a SiGe (Ge content 81.25%)/Zn₀.₈₇₅Mg₀.₁₂₅S₀.₁₂₅Se₀.₈₇₅ heterostructure, strained to Si₀.₅Ge₀.₅ (001) was studied in ML-HSE06 + SOC (remark: this method failed a lab check), where its valence band step from Zn₀.₈₇₅Mg₀.₁₂₅S₀.₁₂₅Se₀.₈₇₅ to Si₀.₁₈₇₅Ge₀.₈₁₂₅ equals 1.51 eV.

Within ML-r²SCAN, Hf5NiSn3 (P63/mcm) is found to have a plasma frequency of 3.06 eV.

Within ML-r2SCAN+rVV10 with HSE06 band edges, Gd on Cu's site in La3CuSnSe7 (P63) (remark: further charges may be stable; 4f levels left out) is found to have a (+1/0) donor level above the valence band of 1.70 eV.

Within ML-r²SCAN, Ca₆YAl(BO₃)₆ (R3̄, No. 148) (remark: without LO-TO splitting) is found to have a highest optical phonon frequency at Γ of 1345 1/cm.

Within ML-r²SCAN, NbCoGa₅ (P4/mmm, No. 123) is found to have a plasma frequency of 5.06 eV.

Ca₅CrWO₁₂ (P3̄1c, No. 163) was studied in ML-r2SCAN+rVV10, where its G-modulus equals 42.3 GPa.

Within ML-HSE06 + SOC, a GeSn (Sn content 12.5%)/Si₀.₇₁₈₇₅Ge₀.₁₈₇₅Sn₀.₀₉₃₇₅ heterostructure, strained to Si (001) (remark: this method failed a lab check) is found to have a conduction band step from Ge₀.₈₇₅Sn₀.₁₂₅ to Si₀.₇₁₈₇₅Ge₀.₁₈₇₅Sn₀.₀₉₃₇₅ of -0.23 eV.

Cr₃Si on H-terminated diamond(001) was studied in ML-r²SCAN, where its interfacial energy γ equals 3.03 J m⁻².

Within ML-r²SCAN, Mg₂HfO₄(201̄) (C2/m, No. 12) (from the bulk band edges) is found to have a VBM depth below vacuum of 6.19 eV.

Within ML-HSE, Na₂CO₃ (C2/c, No. 15) is found to have an electronic contribution to the dielectric constant of 2.21.

Within ML-GGA-PBEsol, Co₃Cu₈NiTe₉Se₂(301) (P4/mbm, No. 127) is found to have an E_surf of 0.46 J m⁻².

K₃InSb₂ (P2₁/c, No. 14) was studied in ML-r2SCAN+rVV10, where its hole effective mass equals 2.46 m₀.

PtAs₂(100)/HfO₂(010) [Pbca] was studied in ML-r2SCAN+rVV10 (remark: this method failed a lab check), where its W_sep equals 1.14 J m⁻².

Within ML-HSE, Cr incorporated on the Te sublattice (CrTe) in IrSbTe (P2₁3, No. 198) (remark: further charges may be stable) is found to have an acceptor ionization energy (0/−1) of 0.48 eV.

ZrPt₃ on CdSe(0001̄) was studied in ML-r2SCAN with HSE06 band edges (remark: this method failed a lab check), where its n-type Schottky barrier equals 0.23 eV.

non-crystalline Si₀.₄₅Y₀.₄B₀.₁Zr₀.₀₅O₁.₂₇N₀.₃₂ was studied in ML-r²SCAN (remark: a learned potential made the glass), where its ε(0) equals 11.6.